Estimated by a model fitted to DFT

Compound, Space group, System, Theory, Remark, Result
HfO2, Pca21, "Mn migration by the vacancy mechanism, polar orthorhombic, on Hf's site, paired with a vacancy of Hf, charge -1", ML-DFT (r2SCAN), -, migration barrier 2.78 eV
lanthanum aluminum oxide LaAlO₃, #167, "Re interstitial migration, rhombohedral, charge state +2", estimated hybrid DFT (HSE06), -, migration barrier 1.92 eV
θ-Al2O3, C2/m, Mo on Al's site next to Mo on Al's site, ML-estimated hybrid DFT (HSE06), -, binding energy (positive if they attract) (Mo_Al(+1) + Mo_Al(+1) → Mo_Al–Mo_Al(+2)) -0.32 eV
Si₂N₂O, #36, "vanadium interstitial migration, orthorhombic, charge state +1", ML-estimated DFT (r2SCAN), -, migration barrier 0.51 eV
wurtzite AlN, P63mc, As on N's site next to Mn on Al's site, surrogate hybrid DFT (HSE06), -, binding energy (positive if they attract) (between neutral defects) 1.03 eV
monoclinic Ga₂O₃, -, defect pair of the O self-interstitial and a Be atom occupying a Ga lattice site (Oᵢ–Be(Ga)), ML-estimated hybrid DFT (HSE06), -, binding energy (positive if they attract) (Be_Ga(-1) + O_i(+1) → Be_Ga–O_i(0)) 1.32 eV
4H-SiC, -, defect pair of interstitial F and a Ge atom occupying a C lattice site (Fᵢ–Ge(C)), ML-hybrid DFT (HSE06), -, binding energy (positive if they attract) (Ge_C(+1) + F_i(-1) → Ge_C–F_i(0)) 1.02 eV
ordered Hf₀.₅Zr₀.₅O₂, #7, "defect pair of a Si atom occupying a Hf lattice site and a B atom occupying a Zr lattice site (Si(Hf)–B(Zr)), ordered arrangement of the alloy atoms", ML-estimated hybrid DFT (HSE06), shallow levels aren't counted, transition level above valence band (+1/0) 1.08 eV
α-quartz SiO2, P3221, As on Si's site next to Nb on Si's site, estimated hybrid DFT (HSE06), -, binding energy (positive if they attract) (As_Si(+1) + Nb_Si(+1) → As_Si–Nb_Si(+2)) -0.75 eV
Ge-I, -, defect pair of interstitial O and interstitial K (Oᵢ–Kᵢ), ML-estimated hybrid DFT (HSE06), -, binding energy (positive if they attract) (K_i(+1) + O_i(0) → K_i–O_i(+1)) 0.39 eV
monoclinic ZrO₂, #14, defect pair of a Hf atom occupying a Zr lattice site and a Ga atom occupying an O lattice site (Hf(Zr)–Ga(O)), ML-estimated hybrid DFT (HSE06), -, binding energy (positive if they attract) (Ga_O(+3) + Hf_Zr(0) → Ga_O–Hf_Zr(+3)) 0.14 eV
wurtzite GaN, P63mc, Hf on Ga's site next to Mn on Ga's site, ML-hybrid DFT (HSE06), -, binding energy (positive if they attract) (Hf_Ga(+1) + Mn_Ga(0) → Hf_Ga–Mn_Ga(+1)) 0.22 eV
h-BN, #194, defect pair of interstitial Be and an Y atom occupying a B lattice site (Beᵢ–Y(B)), ML-hybrid DFT (HSE06), -, binding energy (positive if they attract) (Y_B(0) + Be_i(0) → Y_B–Be_i(0)) 1.37 eV
c-In₂O₃, -, defect pair of the In self-interstitial and a S atom occupying an O lattice site (Inᵢ–S(O)), ML-estimated hybrid DFT (HSE06), shallow levels aren't counted, transition level above valence band (+7/+5) 0.05 eV
anatase TiO₂, -, defect pair of an Y atom occupying a Ti lattice site and a P atom occupying a Ti lattice site (Y(Ti)–P(Ti)), ML-estimated hybrid DFT (HSE06), shallow levels aren't counted, transition level below conduction band (+1/0) 2.68 eV
zinc-blende ZnSe, #216, defect pair of interstitial Cu and a Ge atom occupying a Zn lattice site (Cuᵢ–Ge(Zn)), estimated hybrid DFT (HSE06), shallow levels aren't counted, transition level above valence band (0/-1) 2.33 eV
α-quartz GeO₂, -, defect pair of interstitial F and a Sr atom occupying a Ge lattice site (Fᵢ–Sr(Ge)), ML-predicted hybrid DFT (HSE06), shallow levels aren't counted, transition level above valence band (0/-1) 1.85 eV
Si-I, -, defect pair of a substitutional Sc impurity and a substitutional Ge impurity (Sc(Si)–Ge(Si)), ML-estimated hybrid DFT (HSE06), -, binding energy (positive if they attract) (Ge_Si(0) + Sc_Si(+1) → Ge_Si–Sc_Si(+1)) 0.24 eV
InGaZnO4, P2/m, "Re on In's site next to Zn on Ga's site, an ordered alloy", ML-hybrid DFT (HSE06), -, binding energy (positive if they attract) (Re_In(+2) + Zn_Ga(-1) → Re_In–Zn_Ga(+1)) 0.67 eV
α-SnO, -, defect pair of a Fe atom occupying a Sn lattice site and a B atom occupying a Sn lattice site (Fe(Sn)–B(Sn)), ML-predicted hybrid DFT (HSE06), -, binding energy (positive if they attract) (B_Sn(0) + Fe_Sn(0) → B_Sn–Fe_Sn(0)) 0.3 eV
BAs, F-43m, "Hf migration by the vacancy mechanism, zinc-blende, on B's site, paired with a vacancy of B, charge -2", ML-estimated hybrid DFT (HSE06), -, migration barrier 3.81 eV
zinc-blende Si₀.₅Ge₀.₅, #216, "defect pair of a Sb atom occupying a Si lattice site and a Mn atom occupying a Ge lattice site (Sb(Si)–Mn(Ge)), ordered arrangement of the alloy atoms", ML-hybrid DFT (HSE06), shallow levels aren't counted, transition level above valence band (+1/0) 0.41 eV
titanium carbide TiC, #225, "migration of the S(C)–V(C) pair, rock-salt", ML-estimated DFT (r2SCAN), -, migration barrier 4.21 eV
wurtzite BeO, -, defect pair of interstitial vanadium and a Mg atom occupying a Be lattice site, estimated hybrid DFT (HSE06), shallow levels aren't counted, transition level above valence band (0/-1) 7.58 eV
C, #227, defect pair of a substitutional Se impurity and a substitutional Cl impurity (Se(C)–Cl(C)), ML-estimated hybrid DFT (HSE06), shallow levels aren't counted, transition level above valence band (0/-1) 3.84 eV
cubic Sc2O3, Ia-3, Zr on Sc's site next to interstitial Cl, surrogate hybrid DFT (HSE06), -, binding energy (positive if they attract) (Zr_Sc(0) + Cl_i(-1) → Zr_Sc–Cl_i(-1)) 0.59 eV
tetragonal SrTiO₃, #140, defect pair of interstitial F and interstitial C (Fᵢ–Cᵢ), surrogate hybrid DFT (HSE06), shallow levels aren't counted, transition level above valence band (-2/-3) 3.31 eV
ZB InP, -, defect pair of a W atom occupying an In lattice site and an As atom occupying an In lattice site (W(In)–As(In)), surrogate hybrid DFT (HSE06), -, binding energy (positive if they attract) (As_In(+1) + W_In(+2) → As_In–W_In(+3)) 0.08 eV
molybdenite (MoS₂), #194, defect pair of interstitial H and a Fe atom occupying a Mo lattice site (Hᵢ–Fe(Mo)), ML-predicted hybrid DFT (HSE06), shallow levels aren't counted, transition level above valence band (+1/0) 0.98 eV
B1 MgO, -, defect pair of a N atom occupying an O lattice site and a Cu atom occupying a Mg lattice site (N(O)–Cu(Mg)), ML-hybrid DFT (HSE06), shallow levels aren't counted, transition level above valence band (-1/-2) 4.59 eV
fluorite CaF₂, -, defect pair of an Y atom occupying a Ca lattice site and an As atom occupying a Ca lattice site (Y(Ca)–As(Ca)), estimated hybrid DFT (HSE06), -, binding energy (positive if they attract) (between neutral defects) 3.94 eV
bixbyite Y₂O₃, -, defect pair of a W atom occupying an Y lattice site and a Mg atom occupying an Y lattice site (W(Y)–Mg(Y)), ML-predicted hybrid DFT (HSE06), shallow levels aren't counted, transition level above valence band (-2/-3) 5.62 eV